These calculated values have been blurred a little, so none is exact

We ran approximate DFT-HSE06 on Cl on O's site next to Ga on Al's site in α-Al2O3 (R-3c) and found that its E_bind (Cl_O^{+} + Ga_Al^{+} -> (Cl_O–Ga_Al)^{2+}, energy cost of separating the pair) is 0.26 eV.
When the Sr–Sr complex (Sr_La–Sr_La) in rhombohedral AlLaO3 (R-3c, No. 167) is calculated with approximate DFT-HSE06, the E_bind (EF at midgap, energy cost of separating the pair) is -0.36 eV.
When the O–Al complex (O_C–Al_Si) in beta-CSi is calculated with approximate DFT-HSE06, the E_bind (Al_Si^{-} + O_C^{2+} -> (Al_Si–O_C)^{+}, energy cost of separating the pair) is 1.7 eV.
When the Sc–In complex (Sc_Hf–In_Hf) in monoclinic HfO2 (P21/c, No. 14) is calculated with approximate DFT-HSE06, the E_bind (In_Hf^{0} + Sc_Hf^{0} -> (In_Hf–Sc_Hf)^{0}, energy cost of separating the pair) is 0.35 eV.